Estimated by a model fitted to DFT

Compound	Method	Remark	Work of separation [J/m2]
B20 PdGa (100) on bcc W (100)	ML-estimated r2SCAN+rVV10	-	4.02
orthorhombic HfSi2 (010) on corundum-type Mg4Nb2O9 (0001)	ML-estimated r2SCAN+rVV10	this method failed a lab check: work of separation	1.17
Fm-3m Th(111) on P-3m1 Ta2C(0001)	ML-estimated r2SCAN+rVV10	-	3.5
tetragonal MnPd (001) on tetragonal Hf3Ge2 (100)	ML-estimated r2SCAN+rVV10	-	3.6
tetragonal Pd4Se (001) on cubic BaF2 (111)	ML-estimated r2SCAN+rVV10	this method failed a lab check: work of separation	0.67
I4/mcm Zr2Ni(101) on I-42d CaGeN2(110)	ML-estimated r2SCAN+rVV10	this method failed a lab check: work of separation	2.93
hexagonal VP (10-10) on cubic Nb3Al2C (100)	ML-estimated r2SCAN+rVV10	-	3.17
cubic Fe (110) on rhombohedral MoB2 (10-14)	ML-estimated r2SCAN+rVV10	-	4.11